Rough figures, taken from calculations and perturbed at random

ZrO2 (P21/c), Si migration by the interstitial mechanism, monoclinic, charge +4; approximate r2SCAN; migration barrier (within the (1 0 0) plane): 2.33 eV
Ge, mobile interstitial F in the -1 charge state, diamond-cubic; approximate r2SCAN; energy barrier for diffusion (excluding formation) (in all three dimensions): 0.45 eV
θ-Al2O3, Zr on interstitial sites carrying total charge +4; approximate r2SCAN (remark: r2SCAN's barrier changed by +0.51 eV from the smaller supercell to the larger, so it may not be converged in the cell's size; In r2SCAN a form with the displaced host atom further from the guest, or the host further rearranged, lies up to 0.3 eV below the lowest compact form); migration barrier (along [0 1 0]): 1.39 eV
HfO2, diffusing P interstitials carrying total charge -1, polar orthorhombic; approximate HSE06; rate-limiting migration barrier (along [1 0 0]): 0.87 eV
ZrSiO4, +2 state of the W interstitial, zircon-type, unpaired electrons: 2; approximate r2SCAN (remark: If the spin changes on the way, to 0 unpaired electrons, the barrier in r2SCAN could be as low as 0.99 eV; If the spin changes on the way, to 0 unpaired electrons, the barrier in HSE06 could be as low as 1.05 eV); migration energy (along [0 0 1]): 1.48 eV
β-Si3N4, diffusing O interstitials [0]; approximate HSE06; long-range migration barrier (along [0 0 1]): 1.4 eV
SnO (P4/nmm), Cr in interstitial configuration in the +1 charge state, tetragonal, unpaired electrons: 3; approximate r2SCAN (remark: If the spin changes on the way, to 5 unpaired electrons, the barrier in r2SCAN could be as low as 1.24 eV; If the spin changes on the way, to 5 unpaired electrons, the barrier in HSE06 could be as low as 1.06 eV); migration barrier (within the (0 0 1) plane): 2.09 eV
ZnSe (F-43m), migration of interstitial Ge, zinc-blende, charge 0; approximate r2SCAN; diffusion barrier (in all three dimensions): 0.42 eV
Y2O3 (Ia-3), Sc on Y moving with a neighbouring V_Y, q = -3, bixbyite; approximate r2SCAN; migration barrier (in all three dimensions): 2.8 eV
zinc-blende BAs, interstitially diffusing Mg in charge state +2; approximate r2SCAN; diffusion barrier (in all three dimensions): 2.14 eV
InP, Pd interstitial [0], zinc-blende; approximate r2SCAN; kinetic barrier to long-range diffusion (in all three dimensions): 0.13 eV
Sc2O3 (Ia-3), F on the O site paired with a O vacancy carrying total charge +3, bixbyite; approximate HSE06 (remark: The guest and the vacancy have formal charges of one sign, so they may repel, and be kept together only by the definition); migration barrier (in all three dimensions): 1.16 eV
SiC (P63mc), Hf migration by the interstitial mechanism, 4H, charge +4; approximate HSE06; migration barrier (within the (0 0 1) plane): 2.8 eV
BeO (P63mc), As migration by the interstitial mechanism, wurtzite, charge -1; approximate HSE06; migration energy (in all three dimensions): 0.89 eV
La2O3 (P-3m1), yttrium migration by the vacancy mechanism, hexagonal, on La's site, paired with a vacancy of La, charge -3; approximate HSE06; hopping barrier for long-range diffusion (within the (0 0 1) plane): 1.71 eV
NiSi (Pnma), Au_Ni bound to a nearest-neighbour Ni vacancy, orthorhombic; approximate r2SCAN; migration enthalpy (along [0 1 0]): 2.7 eV
MgO (Fm-3m), migration of interstitial indium, rock-salt, charge +1; approximate r2SCAN; activation energy for migration (in all three dimensions): 1.36 eV
ZnS, O on S moving with a neighbouring V_S with charge 0, zinc-blende; approximate r2SCAN; migration energy (in all three dimensions): 3.11 eV
CdTe (F-43m), Li_Cd bound to a nearest-neighbour Cd vacancy [-3], zinc-blende; approximate HSE06 (remark: The guest and the vacancy have formal charges of one sign, so they may repel, and be kept together only by the definition); migration enthalpy (in all three dimensions): 0.92 eV
YF3, Mg interstitial with charge +2, orthorhombic; approximate r2SCAN; migration barrier (along [0 1 0]): 2.31 eV
Au, Nb_Au bound to a nearest-neighbour Au vacancy, fcc; approximate r2SCAN; migration barrier (in all three dimensions): 1.47 eV